Estimated by a model fitted to DFT

ML-predicted HSE run on HfO2 (hafnium oxide) (No. 29), Be in an interstitial position complexed with As replacing Hf (Be_i–As_Hf) (remark: shallow levels aren't counted) finished: transition level above valence band (+1/-1) = 4.2 eV
ML-HSE run on β-Ga2O3 (C2/m), C on O's site next to Na on Ga's site (remark: shallow levels aren't counted) finished: transition level above valence band (+2/0) = 3.09 eV